Surrogate-model predictions

1. YGe(001) grown on BaCu2Se2(100): ML-predicted r2SCAN+rVV10 (remark: this method failed a lab check: work of separation) work of separation 2.47 J m-2
2. Cmce KO(010) on P63/mmc CuAlO2(10-10): ML-predicted r2SCAN+rVV10 work of separation 0.45 J m-2
3. P4/nmm CaHCl(001) on P4/nmm LaOCl(001): ML-predicted r2SCAN+rVV10 work of separation 0.2 J m-2
4. WN(0001) grown on AlB2-type YSi2(10-11): ML-predicted r2SCAN+rVV10 work of separation 4.04 J m-2
5. BaAl2O4(0001) grown on InS(010): ML-predicted r2SCAN+rVV10 work of separation 1.1 J m-2
6. Mo5Si3(100) grown on ZrGeO4(001): ML-predicted r2SCAN+rVV10 (remark: this method failed a lab check: work of separation) work of separation 1.6 J m-2
7. Nb3Te4(10-10) grown on Os(0001): ML-predicted r2SCAN+rVV10 work of separation 2.25 J m-2
8. RbLuS2(10-14) grown on Bi2O2Se(103): ML-predicted r2SCAN+rVV10 work of separation 0.94 J m-2